## single-layer phosphorene on a Pt(110) electrode
ML-r²SCAN+rVV10 with HSE06 band edges results
remark: this method failed a lab check
barrier height Φ$_{Bn}$: 0.42 eV